Neural-network predictions for known or invented materials (not simulated directly).

When B-terminated CuAl2-type Ta2B (001) with a Cu3Au (111) overlayer is calculated with ML-r2SCAN+rVV10 (remark: this method failed a lab check), the reversible work per unit area to separate the interface into two free surfaces is 3.5 J/m2.